Rough figures, taken from calculations and perturbed at random

When interstitial aluminum (Al_i) diffusion in cuprite cuprous oxide (1+ charge state) is calculated with approximate DFT (r2SCAN) (remark: The r2SCAN search in the smaller supercell gave a path whose top lies 0.6 eV above this path's highest saddle in that same cell; r2SCAN's barrier changed by +0.35 eV from the smaller supercell to the larger, so it may not be converged in the cell's size; In r2SCAN a form with the displaced host atom further from the guest, or the host further rearranged, lies up to 0.2 eV below the lowest compact form), the migration barrier for 3D diffusion is 0.62 eV.